These calculated values have been blurred a little, so none is exact.

The table lists the approximate HSE06 + SOC shift of the electron barrier for the sulfur impurity occupying silicon site 1 in plane 2, surrounded by 4 Si, at an amorphous Ti₀.₃₃Si₀.₆₇ contact on silicon (sample 1) as about -0.43 eV.
With exchange and correlation described by approximate r2SCAN (VASP, relaxed, spin orbit: False), the shift of the electron barrier for Sn in a void of the film (site 2, with 1 Ti and 6 Si as neighbours) at a contact of amorphous Ti0.50Si0.50 on Si, sample 4 is 0.1 eV.
Property: shift of the electron barrier; system: B_Ge on the film side of the a-Ti₀.₅₀(Si,Ge)0.50/Si₀.₅Ge₀.₅ contact (sample 1, site 1, neighbors: 1 Ti + 3 Ge + 1 Si); approximate r2SCAN (VASP, relaxed) value: about 0.17 eV.
The approximate r2SCAN (VASP, relaxed) result for the shift of the electron barrier of the arsenic impurity occupying silicon site 1 in plane 2, surrounded by 4 Si, at an amorphous Ti₀.₅₀Si₀.₅₀ contact on silicon (sample 15) is about -0.2 eV.
The shift of the electron barrier that approximate HSE06 (Ansatz, unrelaxed, k points: 2) assigns to substitutional Ga on Ge site 3, coordinated by 1 Ti, 2 Ge and 1 Si, in atomic layer 1 of the Si₀.₅Ge₀.₅/amorphous Ti₀.₃₃(Si,Ge)0.67 interface (sample 2) is about 0.2 eV.
Applied to P_Si at the a-Ti₀.₅₀Si₀.₅₀/Si contact (sample 10, plane 1, site 2, neighbours: 2 Ti, 2 Si), approximate HSE06 + SOC gives the shift of the electron barrier as about 0.09 eV.
The approximate r2SCAN (VASP, relaxed) data give the shift of the electron barrier for P for Si in plane 2 (site 4, with 1 Ni and 4 Si as neighbours) at a contact of amorphous Ni0.50Si0.50 on Si, sample 2 as about -0.25 eV.
For reference, the approximate r2SCAN (VASP, relaxed) shift of the electron barrier for In for Si in plane 2 (site 1, with 4 Si as neighbours) at a contact of amorphous Ti0.33Si0.67 on Si, sample 3 is 0.0 eV.
The shift of the electron barrier obtained with approximate r2SCAN (VASP, relaxed) for As_Si at the a-Co₀.₅₀Si₀.₅₀/Si contact (sample 2, plane 1, site 1, neighbours: 1 Co, 3 Si) is -0.3 eV.
Approximate HSE06 + SOC shift of the electron barrier for the boron impurity occupying silicon site 1 in plane 3, surrounded by 4 Si, at an amorphous Co₀.₅₀Si₀.₅₀ contact on silicon (sample 3): 0.68 eV.
This section concerns the phosphorus impurity occupying silicon site 4 in plane 2, surrounded by 4 Si, at an amorphous Pt₀.₅₀Si₀.₅₀ contact on silicon (sample 2), whose shift of the electron barrier in approximate r2SCAN (Ansatz, on VASP's structure, spin orbit: False) is about -0.4 eV.
Question: For the Se_Si defect at film site 10 of Si/a-Ti₀.₅₀Si₀.₅₀ interface sample 21 (coordination environment: 7 Ti, 2 Si), what is the shift of the electron barrier in approximate r2SCAN (VASP, relaxed)? Answer: 0.0 eV.
The approximate r2SCAN (VASP, relaxed) functional places the shift of the electron barrier for Al for Si in plane 1 (site 5, with 1 Ti and 4 Si as neighbours) at a contact of amorphous Ti0.50Si0.50 on Si, wide sample 6 at about 0.08 eV.
For a system consisting of the gallium impurity occupying silicon site 1 in plane 4, surrounded by 4 Si, at an amorphous Ti₀.₃₃Si₀.₆₇ contact on silicon (sample 1), the approximate HSE06 + SOC shift of the electron barrier is about 0.8 eV.
